Rough figures, taken from calculations and perturbed at random

{"formula": "polar orthorhombic HfO2", "case": "Zr replacing a Hf atom beside C on the O site", "xc": "approximate HSE06", "energy of the +3/+1 transition above the valence band top [eV]": 2.55}
{"formula": "α-Al2O3", "case": "substitutional N on the O sublattice", "xc": "approximate HSE06", "(+3/+2) level measured from the valence band maximum [eV]": 1.41}
{"formula": "4H-SiC", "case": "vacancy on the C sublattice paired with P substituting for C at nearest-neighbour distance", "xc": "approximate HSE06", "transition level above valence band (+1/-1) [eV]": 2.12}
{"formula": "monoclinic ZrO2", "sg": "P21/c", "case": "nearest-neighbor pair of C in place of one O atom and an Al_Zr substitution", "xc": "approximate HSE06", "location of ε(+3/+2) above the valence band edge [eV]": 3.06}
{"formula": "HfZrO4", "sg": "Pc", "case": "first-neighbour pair formed by one Y atom in place of a host Zr atom and the La-on-Hf substitution, an ordered alloy", "xc": "approximate HSE06", "ε(0/-2) above the valence band maximum [eV]": 0.99}
{"formula": "wurtzite ZnO", "sg": "P63mc", "case": "Ag at a site normally held by Zn directly beside F substituting for O", "xc": "approximate HSE06", "location of ε(+1/0) above the valence band edge [eV]": 1.14}
{"formula": "beta-Si3N4", "sg": "P63/m", "case": "oxygen in place of one nitrogen atom", "xc": "approximate HSE06", "remark": "the host may rearrange around O_N(-1)", "+1/-1 thermodynamic level (from VBM) [eV]": 3.99}
{"formula": "HfSiO4", "sg": "I41/amd", "case": "vacant O site beside an O vacancy", "xc": "approximate HSE06", "transition level for -2/-3 relative to the VBM [eV]": 6.36}